Neural-network predictions for known or invented materials (not simulated directly)

ML-r2SCAN+U predicts that Ba3CaFeO5 (space group #129) has a formation enthalpy of -2.68 eV/atom.